Estimates, from a fitted model

For each compound: ML-estimated band gap E_g [eV]; ML-estimated volume per atom V₀ [Å³]; ML-estimated formation energy [eV/atom]
K2AuIn0.96V0.04O4: 2.26 16.6 -1.4
Pmc21 BaZnS2: 3.36 24 -1.7
Cl5 H4 Mg2 P1: 5.91 18.4 -1.2
Nd1.8La0.2P3H5O10: 7.07 11.9 -2.3
Ba1 Fe1 Nd2 S5: 0.95 23 -2.0
YAl0.95Ho0.05O3: 7.46 10.3 -3.8
R-3m Sb2Se0.08S2.92: 1.60 25 -0.28
Nd1 Rb1 Te3 Zn1: 1.74 35 -1.2
Ce1 Cl1 Te1: 1.63 28 -2.2
K2O3Pt: 1.39 15.5 -1.3
Ca0.8Ba0.2H2: 3.71 13.4 -0.62
B5 Ba2 I1 O9: 5.07 14.1 -2.8
As2 Ca2 Fe2 O1: 0.37 17.6 -1.3
Tl2CdSnS3.5Se0.5: 1.98 26 -0.52
Dy7TlSe2S9: 2.13 24 -2.2
Pn-3m Cu1.71Ni0.29O: 2.34 12.3 -0.68
ScSbS3: 1.48 23 -1.2
Sr0.9Ga0.1Cl2: 6.73 28 -2.7
I41/amd Y0.97Dy0.03VO4: 3.77 13.3 -3.2
Cd0.97Zn0.03S: 2.45 25 -0.79
B8 Na2 S13: 3.20 19.3 -0.64
Cr0.3In0.7PS4: 2.11 24 -0.53
Pb0.86Ge0.14Se: 0.25 28 -0.46
Sb0.14Bi0.86SeI: 1.33 32 -0.34
AgIn9Se14: 1.29 28 -0.59
Ca2 Ga1 Pb1 Te4: 0.99 31 -1.1
Cu2 H4 N1 O1 Sb1 Sc3: 1.15 11.6 -1.1
CdBi0.08Rh1.92O4: 1.81 12.0 -1.1
ZnS0.85O0.15: 3.12 18.5 -1.1
Ag1 Bi3 In4 Ni2 S13: 1.16 22 -0.51
Lu2NiMn0.96Zn0.04O6: 1.64 10.7 -2.8
Ni1 Pd1 S2 Se1: 0.37 17.2 -0.38